Predictions of a model fitted to DFT for known or invented materials:

Calculations on amorphous Sb-Ag (31 at.% Ag, balance Sb) with ML-r²SCAN with HSE06's shift (remark: a learned potential made the glass; this method failed a lab check) yield an estimated Tauc gap of 0.4 eV.
With ML-r²SCAN with HSE06's shift, we obtain for amorphous lanthanum yttrium strontium oxide (Y/(La+Y+Sr) = 0.32, Sr/(La+Y+Sr) = 0.1) (remark: a learned potential made the glass; this method failed a lab check) an estimated Tauc gap of 4.9 eV.
Calculations on amorphous Ga-Se-Sn (38 at.% Se and 21 at.% Sn, balance Ga) with ML-r²SCAN with HSE06's shift (remark: a learned potential made the glass; this method failed a lab check) yield an estimated Tauc gap of 0.7 eV.
Calculations on amorphous Si37Ca36Co27 oxide with ML-r²SCAN with HSE06's shift (remark: a learned potential made the glass; this method failed a lab check) yield an estimated Tauc gap of 4.3 eV.
With ML-r²SCAN with HSE06's shift, we obtain for amorphous Sc51Tb49 oxynitride with 50% N (remark: a learned potential made the glass; this method failed a lab check) an estimated Tauc gap of 3.1 eV.
Calculations on amorphous Te-Sn (35 at.% Sn, balance Te) with ML-r²SCAN with HSE06's shift (remark: a learned potential made the glass; this method failed a lab check) yield an estimated Tauc gap of 0.3 eV.
Calculations on amorphous B53Si47 oxide with ML-r²SCAN with HSE06's shift (remark: a learned potential made the glass; this method failed a lab check) yield an estimated Tauc gap of 8.2 eV.
With ML-r²SCAN with HSE06's shift, we obtain for amorphous SiBON (24.3 at.% Si, 17.6 at.% B, 23.8 at.% O and 34.2 at.% N) (remark: a learned potential made the glass; this method failed a lab check) an estimated Tauc gap of 4.8 eV.
Calculations on amorphous barium lithium aluminum oxide (Li/(Ba+Li+Al) = 0.35, Al/(Ba+Li+Al) = 0.28) with ML-r²SCAN with HSE06's shift (remark: a learned potential made the glass; this method failed a lab check) yield an estimated Tauc gap of 4.6 eV.
With ML-r²SCAN with HSE06's shift, we obtain for amorphous Te-Si-Ge (16 at.% Si and 7 at.% Ge, balance Te) (remark: a learned potential made the glass; this method failed a lab check) an estimated Tauc gap of 0.8 eV.
With ML-r²SCAN with HSE06's shift, we obtain for amorphous AlPSiON (16.4 at.% Al, 13 at.% P, 7.8 at.% Si, 42.7 at.% O and 20.1 at.% N) (remark: a learned potential made the glass; this method failed a lab check) an estimated Tauc gap of 5.6 eV.
With ML-r²SCAN with HSE06's shift, we obtain for amorphous Ge33In38S24Se5 (remark: a learned potential made the glass; this method failed a lab check) an estimated Tauc gap of 0.4 eV.
Calculations on amorphous Si-Te-S-Sn (26 at.% Te, 21 at.% S and 9 at.% Sn, balance Si) with ML-r²SCAN with HSE06's shift (remark: a learned potential made the glass; this method failed a lab check) yield an estimated Tauc gap of 1.2 eV.
Calculations on amorphous Si62B38 oxynitride with 5% N with ML-r²SCAN with HSE06's shift (remark: a learned potential made the glass; this method failed a lab check) yield an estimated Tauc gap of 7.0 eV.
Calculations on amorphous BAlON (24.5 at.% B, 20.9 at.% Al, 27.3 at.% O and 27.3 at.% N) with ML-r²SCAN with HSE06's shift (remark: a learned potential made the glass; this method failed a lab check) yield an estimated Tauc gap of 4.9 eV.
Calculations on amorphous lanthanum hafnium oxide (Hf/(La+Hf) = 0.36) with ML-r²SCAN with HSE06's shift (remark: a learned potential made the glass; this method failed a lab check) yield an estimated Tauc gap of 5.3 eV.
Calculations on amorphous zirconium scandium germanium oxide (Sc/(Zr+Sc+Ge) = 0.29, Ge/(Zr+Sc+Ge) = 0.27) with ML-r²SCAN with HSE06's shift (remark: a learned potential made the glass; this method failed a lab check) yield an estimated Tauc gap of 5.2 eV.
Calculations on amorphous tellurium niobium aluminum germanium oxide (Nb/(Te+Nb+Al+Ge) = 0.33, Al/(Te+Nb+Al+Ge) = 0.11, Ge/(Te+Nb+Al+Ge) = 0.1) with ML-r²SCAN with HSE06's shift (remark: a learned potential made the glass; this method failed a lab check) yield an estimated Tauc gap of 3.8 eV.
With ML-r²SCAN with HSE06's shift, we obtain for amorphous Te-S-Sb (32 at.% S and 5 at.% Sb, balance Te) (remark: a learned potential made the glass; this method failed a lab check) an estimated Tauc gap of 0.6 eV.
With ML-r²SCAN with HSE06's shift, we obtain for amorphous ZrHfSiBaON (15.9 at.% Zr, 11.7 at.% Hf, 6.4 at.% Si, 3.8 at.% Ba, 42.9 at.% O and 19.3 at.% N) (remark: a learned potential made the glass; this method failed a lab check) an estimated Tauc gap of 3.6 eV.
Calculations on amorphous silicon phosphorus boron oxide (P/(Si+P+B) = 0.21, B/(Si+P+B) = 0.15) with ML-r²SCAN with HSE06's shift (remark: a learned potential made the glass; this method failed a lab check) yield an estimated Tauc gap of 7.9 eV.
With ML-r²SCAN with HSE06's shift, we obtain for amorphous Ge-Sb-Se (32 at.% Sb and 28 at.% Se, balance Ge) (remark: a learned potential made the glass; this method failed a lab check) an estimated Tauc gap of 0.3 eV.
Calculations on amorphous silicon phosphorus aluminum oxide (P/(Si+P+Al) = 0.27, Al/(Si+P+Al) = 0.11) with ML-r²SCAN with HSE06's shift (remark: a learned potential made the glass; this method failed a lab check) yield an estimated Tauc gap of 7.6 eV.
With ML-r²SCAN with HSE06's shift, we obtain for amorphous S-Ge-Te (25 at.% Ge and 22 at.% Te, balance S) (remark: a learned potential made the glass; this method failed a lab check) an estimated Tauc gap of 1.4 eV.
Calculations on amorphous tin gallium indium zinc oxide (Ga/(Sn+Ga+In+Zn) = 0.19, In/(Sn+Ga+In+Zn) = 0.11, Zn/(Sn+Ga+In+Zn) = 0.06) with ML-r²SCAN with HSE06's shift (remark: a learned potential made the glass; this method failed a lab check) yield an estimated Tauc gap of 2.3 eV.
With ML-r²SCAN with HSE06's shift, we obtain for amorphous tellurium lead oxide (Te₀.₈₆Pb₀.₁₄O₁.₈₆) (remark: a learned potential made the glass; this method failed a lab check) an estimated Tauc gap of 3.6 eV.
Calculations on amorphous Nb46Cu33Zr21 oxide with ML-r²SCAN with HSE06's shift (remark: a learned potential made the glass; this method failed a lab check) yield an estimated Tauc gap of 4.0 eV.
Calculations on amorphous SiWZrON (15 at.% Si, 9.3 at.% W, 7.7 at.% Zr, 57.8 at.% O and 10.2 at.% N) with ML-r²SCAN with HSE06's shift (remark: a learned potential made the glass; this method failed a lab check) yield an estimated Tauc gap of 3.9 eV.
Calculations on amorphous W84Zr16 oxide with ML-r²SCAN with HSE06's shift (remark: a learned potential made the glass; this method failed a lab check) yield an estimated Tauc gap of 4.0 eV.
Calculations on amorphous S-Ge-Te (20 at.% Ge and 11 at.% Te, balance S) with ML-r²SCAN with HSE06's shift (remark: a learned potential made the glass; this method failed a lab check) yield an estimated Tauc gap of 1.8 eV.
Calculations on amorphous YWON (19.9 at.% Y, 13.9 at.% W, 55.6 at.% O and 10.6 at.% N) with ML-r²SCAN with HSE06's shift (remark: a learned potential made the glass; this method failed a lab check) yield an estimated Tauc gap of 3.8 eV.
Calculations on amorphous magnesium aluminum boron oxide (Al/(Mg+Al+B) = 0.38, B/(Mg+Al+B) = 0.22) with ML-r²SCAN with HSE06's shift (remark: a learned potential made the glass; this method failed a lab check) yield an estimated Tauc gap of 5.4 eV.